| compound | space group | theory | effective mass of a hole (m*_h) [m0] |
|---|---|---|---|
| ScYS3 | P21/m | ML-r2SCAN+rVV10 | 0.76 |